Estimates for ideal, clean interfaces

Crystal  Functional  Remark  Work of separation [J/m²]
SrSnO3(001) (Pnma) covered by ScAl3(110) (Pm-3m)  ML-r2SCAN+rVV10  this method failed a lab check: work of separation  2.9
LiZnN(110) (F-43m) covered by PdCoO2(01-12) (R-3m)  ML-r2SCAN+rVV10  this method failed a lab check: work of separation  1.15
MgCu2(100) (Fd-3m) covered by PdHg(111) (P4/mmm)  ML-r2SCAN+rVV10  -  2.83
Nb2GaC(0001) (P63/mmc) covered by Ti2C(111) (Fd-3m)  ML-r2SCAN+rVV10  -  5.66
I-42m Cu2ZnGeS4(001) on R-3m BaTiF6(10-10)  ML-r2SCAN+rVV10  -  0.27
InSe(0001) (R3m) covered by Ni3N(0001) (P6322)  ML-r2SCAN+rVV10  this method failed a lab check: work of separation  1.25
NbN(10-11) (P-6m2) covered by Y3Ge4(001) (Cmcm)  ML-r2SCAN+rVV10  -  3.1
Ru(10-10) (P63/mmc) covered by Ru4Si3(010) (Pnma)  ML-r2SCAN+rVV10  -  4.92